Neural-network predictions for real and hypothetical materials.

At the ML-r²SCAN+rVV10 level, Mn3Bi2N [P21/c] shows an elastic constant C12 of 33 GPa.

At the ML-r²SCAN+SOC level, monoclinic Li2RbCs3P2 [Pm, #6] shows a SOC-induced conduction-band spin splitting of 0.0 meV.

According to ML-r2SCAN, tetragonal ordered Hg0.5Zn0.5Se [P-4m2, #115] (at T = 300 K) has a lattice thermal diffusivity (D_lat) of 0.85 mm²/s.

At the ML-r²SCAN+U level, monoclinic CoMgAgO3 [C2, #5] shows an E(lowest non-FM order) − E(FM) of -9 meV per magnetic atom.

According to ML-r²SCAN+SOC, C4H14Ti2N2S5 [C2/c] has a valence-band spin splitting of 0.00 meV.

At the ML-r²SCAN+rVV10 level, cubic Li2Se [Fm-3m, #225] shows a lattice vibrational free energy at 50 K of 47.5 meV per atom.

According to ML-r²SCAN+rVV10, trigonal Ta3SIBr6 [P-3m1, #164] has an estimated direct band gap with SOC of 0.99 eV.

According to ML-r2SCAN, Y4PdSe3 [Cmmm] has an imaginary part of the dielectric constant due to interband transitions at 3 eV of 5.44.